Values estimated by a neural network for real and hypothetical materials (not calculations)

ML-r²SCAN run on CuCaF4 [I4/mcm], at 300 K finished: frequency ω at which the normalized cumulative κL reaches 90% = 195 1/cm
ML-r2SCAN+U run on MnNd2BaO5 [P4bm], at 300 K finished: frequency ω at which the normalized cumulative κL reaches 90% = 256 1/cm
ML-r²SCAN run on In2ScF5 [C2/c], at 300 K finished: frequency ω at which the normalized cumulative κL reaches 90% = 313 1/cm
ML-r²SCAN run on Ba2Gd2Ge4O13 [C2/c], at 300 K finished: frequency ω at which the normalized cumulative κL reaches 90% = 135 1/cm
ML-r2SCAN+U+rVV10 run on K3CoCl5 [Pnma], at 300 K finished: frequency ω at which the normalized cumulative κL reaches 90% = 102 1/cm
ML-r²SCAN run on ULi2TeO7 [Ama2], at 300 K finished: frequency ω at which the normalized cumulative κL reaches 90% = 177 1/cm
ML-r2SCAN+rVV10 run on TaLi3Se4 [P-43m], at 300 K finished: frequency ω at which the normalized cumulative κL reaches 90% = 69 1/cm
ML-r²SCAN run on SnGaTaO6 [P42nm], at 300 K finished: frequency ω at which the normalized cumulative κL reaches 90% = 191 1/cm
ML-r²SCAN run on Gd2Ge2O7 [P41212], at 300 K finished: frequency ω at which the normalized cumulative κL reaches 90% = 122 1/cm
ML-r2SCAN+U run on SrCoP2Se7 [P21/c], at 300 K finished: frequency ω at which the normalized cumulative κL reaches 90% = 71 1/cm
ML-r²SCAN run on Tl4Ca3Li6Cs2F26 [C2/m], at 300 K finished: frequency ω at which the normalized cumulative κL reaches 90% = 177 1/cm
ML-r²SCAN run on CsMgVCN4 [P-1], at 300 K finished: frequency ω at which the normalized cumulative κL reaches 90% = 289 1/cm
ML-r2SCAN+U run on Cd3Mn5Ti6O20 [P213], at 300 K finished: frequency ω at which the normalized cumulative κL reaches 90% = 117 1/cm
ML-r²SCAN run on AgBTeO6 [P-31c], at 300 K finished: frequency ω at which the normalized cumulative κL reaches 90% = 177 1/cm
ML-r²SCAN run on BaNa2B3Te3F3 [P2], at 300 K finished: frequency ω at which the normalized cumulative κL reaches 90% = 134 1/cm
ML-r²SCAN run on MoGaCa2O5 [Ima2], at 300 K finished: frequency ω at which the normalized cumulative κL reaches 90% = 226 1/cm
ML-r2SCAN+rVV10 run on Al5GaGe2Se9 [R3], at 300 K finished: frequency ω at which the normalized cumulative κL reaches 90% = 73 1/cm
ML-r²SCAN run on Al4B6O15 [R3], at 300 K finished: frequency ω at which the normalized cumulative κL reaches 90% = 213 1/cm
ML-r²SCAN run on Sr6Li4HoTmB6O20 [C2/c], at 300 K finished: frequency ω at which the normalized cumulative κL reaches 90% = 175 1/cm
ML-r²SCAN run on Ca3BiAlO6 [P21/c], at 300 K finished: frequency ω at which the normalized cumulative κL reaches 90% = 317 1/cm
ML-r²SCAN run on Cs6Ge3SeS2O6 [C2/m], at 300 K finished: frequency ω at which the normalized cumulative κL reaches 90% = 146 1/cm
ML-r2SCAN+U+rVV10 run on AuBr3 [P312], at 300 K finished: frequency ω at which the normalized cumulative κL reaches 90% = 51 1/cm
ML-r2SCAN+rVV10 run on NpCaGe2TeF9 [Pm], at 300 K finished: frequency ω at which the normalized cumulative κL reaches 90% = 160 1/cm
ML-r²SCAN run on SnMgCu2SeS3 [P4122], at 300 K finished: frequency ω at which the normalized cumulative κL reaches 90% = 60 1/cm